Rough figures, taken from calculations and perturbed at random

The (H<sub>i</sub>–B<sub>Ga</sub>) defect complex in wurtzite gallium nitride in P6<sub>3</sub>mc, #186 was studied in approximate hybrid DFT (HSE06), where its binding energy (positive if they attract) (Fermi level at the conduction band's bottom) equals 0.71 eV.

Within approximate hybrid DFT (HSE06), F on O's site next to Ti on Hf's site in HfO2 in Pca21 is found to have a binding energy (positive if they attract) (between neutral defects) of 2.07 eV.

Within approximate hybrid DFT (HSE06), the (N<sub>O</sub>–Hf<sub>Al</sub>) defect complex in sapphire (alumina) (remark: some electrons of Hf_Al(-2) may be the host's own) is found to have a binding energy (positive if they attract) (Fermi level at the conduction band's bottom) of -0.27 eV.

Within approximate hybrid DFT (HSE06), the (H<sub>i</sub>–V<sub>Si</sub>) defect complex in zincblende silicon carbide (remark: v_Si–H_i can rearrange into a lower defect; v_Si can rearrange into a lower defect) is found to have a binding energy (positive if they attract) (between neutral defects) of 4.79 eV.

Within approximate hybrid DFT (HSE06), the (In<sub>Ga</sub>–As<sub>Ga</sub>) defect complex in cubic gallium arsenide is found to have a binding energy (positive if they attract) (Fermi level at the valence band's top) of 0.13 eV.

The (V<sub>Al</sub>–Zn<sub>Al</sub>) defect complex in wurtzite aluminum nitride in P6<sub>3</sub>mc, #186 was studied in approximate hybrid DFT (HSE06) (remark: Zn_Al–v_Al can rearrange into a lower defect; v_Al can rearrange into a lower defect), where its binding energy (positive if they attract) (between neutral defects) equals 1.14 eV.